Estimates, from a fitted model

ML-estimated Debye characteristic temperature [K]
La2Al3Ru4: 266
YbSn2: 205
NaPd2Pb: 176
Zr3SiC2: 595
Hf9BAu4: 231
Ce3Pd20Te6 (space group Fm-3m): 211
Ba2NaBr2O: 185
Ge4IrPd: 278
Zr2Ni0.55Fe0.45 intermetallic: 231
Ca4Ag0.948Sb0.4Mg0.6: 232
Pt0.9Al0.1: 249
Rb3Sb2 (rubidium antimonide): 130
LiNi intermetallic: 395
ErAuAl0.02Sb0.98 (erbium gold aluminum antimonide): 219
BaCe2N3 (barium cerium nitride): 320
ErCo3Si2 (erbium cobalt silicide): 506
CrAs0.86Sb0.14: 366
SrOs4P12 (strontium osmium phosphide): 504
NbTmTiVZr: 219
BaY15Zn10Ru8: 258
RbCdBi intermetallic: 134
EuScHg2Ge2C: 202
Mn3Bi: 228
SmAl2Ga2 intermetallic: 305